formula; symmetry; theory; electron effective mass m* [m_e]
KRb3Al6Tl2Br16Cl8; P42mc; ML-r2SCAN+rVV10; 1.35